ML-r2SCAN with HSE06 band edges gives Y on Sr's site in Ba2SrO3 (Immm) (in the growth that favours it most) (remark: further charges may be stable) a formation energy with Fermi level at valence band top (charge +1) of -3.1 eV.
ML-r2SCAN with HSE06 band edges predicts that the H interstitial in MgSe4Zn3 (P-43m, No. 215) (growth conditions giving the lowest defect formation energy) (remark: further charges may be stable) has a formation energy with Fermi level at valence band top (charge +1) of 0.6 eV.